| Compound | Space group | System | Method | Remark | Result |
|---|---|---|---|---|---|
| ordered Hg$_{0.25}$Zn$_{0.75}$Te$_{0.25}$Se$_{0.75}$ | R3m | - | ML-HSE06 | - | predicted energy gap 1.16 eV |
| interface of MgS$_{1-x}$Se$_x$ (x = 0.5625) with MgS$_{0.5}$Se$_{0.375}$Te$_{0.125}$ on a (001) MgS$_{0.1875}$Se$_{0.8125}$ substrate | - | - | ML-HSE06 + spin-orbit coupling | this method failed a lab check | ΔE$_c$ (MgS$_{0.5}$Se$_{0.375}$Te$_{0.125}$ relative to MgS$_{0.4375}$Se$_{0.5625}$) 0.02 eV |
| AgBTe$_2$ | I-42d | Te-site N (N$_{Te}$), growth conditions giving the lowest defect formation energy | ML-r2SCAN+rVV10 with HSE06 band edges | further charges may be stable | defect formation energy at mid-gap 2.92 eV |
| Zn$_6$Ga$_3$Ag$_8$S$_4$ | Immm | - | ML-r2SCAN | - | predicted energy gap 0.00 eV |
| Eu$_{15}$Zr$_3$Sc$_{19}$Ti$_2$Sn$_{27}$ | Fmm2 | - | ML-r2SCAN | - | unscreened plasma frequency 1.02 eV |
| Nd$_2$CuO$_4$ | Cmce | - | ML-r2SCAN | - | valence-band hole effective mass 0.83 mₑ |
| orthorhombic W2RhFe2TmO12 | Fddd | - | ML-r2SCAN+U+rVV10 | - | E$_{form}$ -2.15 eV atom⁻¹ |
| Nb$_2$Se$_3$/Si(111) Schottky junction, with segregated La | - | - | ML-r2SCAN with HSE06 band edges | this method failed a lab check | n-SBH 0.31 eV |